Surrogate-model predictions

polar orthorhombic HfO$_{2}$ (Pca2$_{1}$), interstitial beryllium atom paired with cadmium substituting for hafnium by ML-HSE06 hybrid DFT → E$_{b}$ (Fermi level at the host's own trapped hole's level, energy cost of separating the pair) 0.26 eV
3C-SiC (F-43m), Be on Si's site next to interstitial Na by ML-estimated HSE06 hybrid DFT → E$_{b}$ (Be$_{Si}$′ + Na$_{i}^{•}$ ⇌ (Be$_{Si}$–Na$_{i}$)$^{×}$, energy cost of separating the pair) 1.1 eV